Machine-learning estimates, not calculations

F-43m GaSb(100)/P4/nmm CaHBr(001); ML-r2SCAN+rVV10; work of separation 0.16 J/m²
I4/mmm Rb2HgO2(001)/I-4 Cu2ZnSnSe4(100); ML-r2SCAN+rVV10; work of separation 0.28 J/m²
Pm-3m TmIn3(110)/Fm-3m ZrC(100); ML-r2SCAN+rVV10; work of separation 1.86 J/m²
R-3m Bi3Se4(0001)/P4/nmm BaHBr(001); ML-r2SCAN+rVV10 (remark: this method failed a lab check: work of separation); work of separation 0.21 J/m²